Estimates, from a fitted model

ML-estimated energy gap [eV]:
IrRu₅C₆SO₁₄ is 1.95
Zn₀.₄₅Cd₀.₅₅Se (F4̄3m) is 2.04
K₂NiSe₄Sn is 1.06
La₂.₉₇Y₀.₀₃CuSiS₇ is 2.61
K₂Y₂Sb₂Se₉ is 1.44
PrSBr is 3.11
B₂NO₁₂Pb₆ is 2.83
Tb₄Al₀.₂Ga₀.₈SbSe₉ is 1.50
BaSbCuTe₃ is 0.83
LiGa0.64In0.36Te2 is 1.82
CuCl₀.₈₅Ga₀.₁₅Te₂ is 1.03
VBi(SO₄)₂ is 2.27
GeSe0.98Te0.02O (P21/c) is 2.78
Ba₂Re₀.₀₅Nb₀.₉₅InO₆ is 2.83
RbTa3(IrO6)2 is 1.63
K₂PdCl₃.₅Br₀.₅O₁₂ is 2.80
BeSi₀.₉Ge₀.₁As₂ is 1.63
Bi₀.₄₆Sb₁.₅₄Se₂.₆₅S₀.₃₅ is 0.98
In₁.₉₉Fe₀.₀₁O₃ is 3.19
CsYHgTe3 is 1.75
Tb₄Hf₃S₁₂ is 1.58
Bi₀.₈Sb₁.₂YO₄Cl is 2.25
CeV₂RhO₈ is 1.61
ScP2CuSe6 is 1.52